Surrogate-model predictions for real and hypothetical materials:

* orthorhombic Ir2La2As (Cmce, No. 64), (131) face: ML-r2SCAN meta-GGA surface formation energy 1.0 J/m2
* Os(0001) in contact with K-terminated cubic perovskite-structured KMgF3(001): ML-r²SCAN+rVV10 (remark: this method failed a lab check) interface separation energy 0.3 J/m2
* Sr3MoAu4 (P4/mmm): ML-r2SCAN meta-GGA estimated band-gap energy 0.0 eV
* R-3c Ba3W2O9(11-20) covered by Pm-3m TmMg(110): ML-r²SCAN+rVV10 with HSE06 band edges (remark: this method failed a lab check; 4f levels left out) barrier height ΦBn 0.5 eV
* hexagonal MnDy4OSe6 (P6_3mc, No. 186), Dy–Mn antisite pair, charge: 0: ML-r2SCAN meta-GGA energy cost of swapping two nearby atoms 1.5 eV
* monoclinic K2Te3Pb16Br18Cl10 (Cm, No. 8): ML-r²SCAN+rVV10 formation energy per atom -1.2 eV per atom
* In0.1875Al0.8125N/In0.0625Al0.9375N heterostructure (substrate: AlN(0001)): ML-HSE06 + spin-orbit coupling (remark: this method failed a lab check) valence band offset of the first layer with respect to the second layer 0.4 eV
* trigonal ZnMgS2 (P3m1, No. 156), Zn-on-S antisite defect: ML-HSE06 hybrid DFT (remark: further charges may be stable) (0/+1) defect level above the top of the valence band 2.4 eV
* VNi3/AlP(001) contact: ML-r2SCAN meta-GGA interface energy 0.8 J/m2
* monolayer α-In2Se3 (octahedral In down) on W(110): ML-r²SCAN+rVV10 unrelaxed work of separation W_sep 5.2 J/m2
* amorphous SiO2/HfO2 with an oxide layer of 75% Cs and 25% Lu: ML-r2SCAN meta-GGA (remark: a learned potential made the glass; this method failed a lab check; the HfO2 is largely crystalline) gate threshold voltage shift -1.74 V
* Li5Mn3As2O10 (P1): ML-r²SCAN+U, with HSE06's ε∞ εs 12
* amorphous SiO2/HfO2 stack with an oxide layer whose cations are 75% lutetium and 25% vanadium: ML-r2SCAN meta-GGA (remark: a learned potential made the glass; this method failed a lab check; the HfO2 is largely crystalline) gate threshold voltage shift -0.17 V
* trigonal Ba2SeF2 (P-3m1, No. 164), (0001) face: ML-r2SCAN meta-GGA ionization potential 4.2 eV
* trigonal Al72AsO72N23 (P3m1, No. 156): ML-r2SCAN meta-GGA (remark: without LO-TO splitting) highest-frequency Γ mode without LO–TO splitting 954 1/cm
* La(111) in contact with TiO2(101) (anatase type): ML-r²SCAN+rVV10 with HSE06 band edges barrier height ΦBn 0.1 eV
* amorphous 48.4Sc2O3·43.8HfO2·7.8La2O3: ML-r2SCAN meta-GGA (remark: a learned potential made the glass) static dielectric constant ε0 21
* hexagonal In2SrP2 (P6_3/mmc, No. 194), interstitial H atom, in the growth that favours it most: ML-r²SCAN+rVV10 with HSE06 band edges (remark: further charges may be stable) ΔHf (EF = E_VBM + Eg/2) 1.6 eV
* hexagonal Ni4CaBaO8 (P6_3mc, No. 186): ML-r²SCAN+U conduction-band effective mass 3 m_e
* triclinic C5H12GaIN2S (P-1, No. 2): ML-r²SCAN and r²SCAN+rVV10 high-frequency dielectric constant ε∞ 3.0
* monoclinic Ca3AgC4O12 (C2, No. 5): ML-r2SCAN meta-GGA estimated band-gap energy 0.4 eV
* DyCuU2O8 (P-1): ML-HSE06 hybrid DFT (remark: 4f levels left out) estimated band-gap energy 2.1 eV
* tetragonal Ti3P (I-4, No. 82), (301) face: ML-r2SCAN meta-GGA surface formation energy 2.2 J/m2
* orthorhombic InSiP3 (Pnma, No. 62), O atom occupying a P lattice site, in the growth that favours it most: ML-r²SCAN with HSE06 band edges (remark: further charges may be stable) ΔHf (EF = E_VBM + Eg/2) 2.0 eV
* P2_12_12_1 BaGeO3(001) covered by Fm-3m HoAs(100): ML-r²SCAN+rVV10 with HSE06 band edges (remark: this method failed a lab check; 4f levels left out) barrier height ΦBn 0.8 eV
* BaMg8Al2Se2 (P41): ML-r2SCAN meta-GGA free-carrier plasma frequency 2.8 eV
* orthorhombic Mg(N3)2·6H2O (Fmmm, No. 69): ML-r²SCAN+rVV10 estimated band-gap energy 4.3 eV
* SrCaZn3Ir2 (C2/m): ML-r2SCAN meta-GGA formation energy per atom -0.4 eV per atom
* CaSb2F12 (P-1), Ca migration by the interstitial mechanism, charge: 2, path: the easiest: ML-HSE06 on a learned potential's paths migration barrier 1.5 eV
* Sr2LaOsO6 (Pc), (010) surface, from the bulk band edges: ML-HSE06 hybrid DFT ionization potential 5.5 eV
* crystalline Mo3Zr gate on a-ZrO2, with 7 interfacial O atoms per nm²: ML-r2SCAN meta-GGA (remark: a learned potential made the glass) unrelaxed work of separation 3.3 J/m2
* 1T-TaSe2/1L-α-In2Se3 (tetrahedral In down) contact: ML-r²SCAN+rVV10 with HSE06 band edges (remark: this method failed a lab check) barrier height ΦBn 0.9 eV